Y2Tm2Se5 (0001) (P-3m1, trigonal)
functional: ML-r2SCAN+rVV10
work function φ: 4.69 eV

1L PdS2/AuAl2(111)
functional: ML-r2SCAN+rVV10 with HSE06 band edges
remark: this method failed a lab check
n-type Schottky barrier height: 0.65 eV

TlVIn2SnO8 (P-1), (1-10) surface, from the bulk band edges
functional: ML-HSE06 hybrid DFT
ionisation energy: 7.32 eV

Cs6TiZnCu2S10 (Cc, monoclinic)
functional: ML-HSE06 hybrid DFT
optical permittivity ε_opt: 3.87